{"formula": "Fe6 H8 Si6 Ta7", "sg": "I4/mmm, #139", "xc": "ML-r2SCAN meta-GGA", "site magnetic moment (max.) [Bohr magnetons]": 2.0}
{"formula": "H14C14SBr2N4O5", "sg": "P-1, #2", "xc": "ML-r²SCAN + SOC", "r2SCAN gap with SOC [eV]": 2.4}
{"formula": "Bi1 Dy3 S6", "sg": "Cmc21, #36", "xc": "ML-r²SCAN shifted to the HSE06 gap", "remark": "4f levels left out", "estimated onset–gap separation (E_onset − E_gap) [eV]": 0.22}
{"formula": "MnSnSi2", "sg": "C2/m", "xc": "ML-r2SCAN meta-GGA", "mean atomic volume [A^3/atom]": 18}
{"formula": "Fr2CrI4", "sg": "I4/mmm", "xc": "ML-r²SCAN+U+rVV10", "electrical resistivity times electron MFP [×10⁻¹⁶ Ω m²]": 155}
{"formula": "ordered K0.5Na0.5TlCl2", "sg": "P2/m, #10", "xc": "ML-r2SCAN meta-GGA", "r2SCAN band gap before spin-orbit correction [eV]": 3.5}
{"formula": "Mg2 N1 Ni6", "sg": "Fm-3m, #225", "xc": "ML-r2SCAN meta-GGA", "abs. cross section per particle volume (small sphere in water, 700–1350 nm) [μm²/μm³]": 7.0}
{"formula": "Ca2 Cu1 Ge4 Ir3", "sg": "P-4m2, #115", "xc": "ML-r2SCAN meta-GGA", "lowest of the three principal unscreened plasma energies [eV]": 2.6}